Estimates from a network trained on simulations for materials that may not exist (not first-principles results).

With an ML model of a dielectric-dependent hybrid+SOC, we obtain for YLuO3/CaTiO3 on NaTaO3(001) (remark: this method failed a lab check) a conduction band lineup (CaTiO3 measured from YLuO3) of -3.1 eV. With an ML model of a dielectric-dependent hybrid+SOC, we obtain for the LaScO3/Pb0.5Ca0.5SnO3 heterojunction, (001) orientation, at the in-plane lattice constant of CaTiO3 (remark: this method failed a lab check) a conduction band lineup (Ca0.5Pb0.5SnO3 measured from LaScO3) of -2.0 eV.